Estimates, from a fitted model

For each compound: ML-estimated formation enthalpy per atom [eV per atom]; ML-estimated coefficient of thermal conductivity [W m⁻¹ K⁻¹]
Cs3Pr3Fe2F18: -3.50 1.26
GaO$_2$ (gallium oxide) (space group Fm-3m, No. 225): -1.60 12.5
PtO$_4$ (platinum oxide): -0.24 13.0
O2In: -1.53 13.0
Nd2CoBr8: -1.76 0.65
AgO3: 0.13 5.4
Pt$_2$K$_4$EuBr$_8$I$_3$: -1.37 0.52
cadmium peroxide (CdO$_2$): -0.84 5.7